# Properties predicted by machine learning for known or invented materials (not simulated directly)

At the ML-DFT-r2SCAN level, Cu<sub>2</sub>Ga<sub>6</sub>Sc [P-6m2] shows a mean imaginary part of the interband dielectric function from 800 to 2500 nm of 72.9. According to ML-DFT-r2SCAN, lithium niobate (LiNbO<sub>3</sub>) [R3c] has an ab-plane effective electron mass of 2.47 m_e. According to ML-DFT-r2SCAN, BaHf<sub>11</sub>LaSi<sub>48</sub>Ti<sub>11</sub> [P-6m2] has a calculated density of 5.86 g/cc. At the ML-DFT-r2SCAN level, TiZn2InGa4Pd [Pm] shows a smallest principal plasma frequency of 3.31 eV. At the ML-DFT-r2SCAN level, AgMnZr<sub>2</sub> [P4/mmm] shows a transport spin polarisation of 30 %. At the ML-r²SCAN+rVV10 level, the AlLiP<sub>2</sub>Se<sub>6</sub>(0001) surface [P-31c] shows a predicted surface band gap of 2.13 eV. At the ML-r²SCAN + SOC level, (NH<sub>3</sub>)<sub>2</sub>·H<sub>2</sub>O [P2<sub>1</sub>/c] shows a conduction-band spin-splitting coefficient α of 0.0000 eV Å. According to ML-r²SCAN+rVV10, Ag2HfSe3 [C2/m] has a predicted logarithmic volume derivative of the minimum direct bandgap of 1.55 eV.